Machine-learning estimates, not calculations

P4/mmm PdHg(101) on P21/c Co2Al9(001) by ML-predicted r²SCAN+rVV10 -> work of separation 2.78 J/m²
cubic Fe (110)/monoclinic XeF₄ (102̄) junction by ML-predicted r²SCAN+rVV10 (remark: this method failed a lab check: work of separation) -> work of separation 3.34 J/m²
tetragonal AlGaAs₂ (112) [zincblende (110)]/zinc-blende AgI (110) junction by ML-predicted r²SCAN+rVV10 -> work of separation 0.39 J/m²
polar orthorhombic ZrO₂ (110)/tetragonal NiSi₃P₄ (102) junction by ML-predicted r²SCAN+rVV10 -> work of separation 1.9 J/m²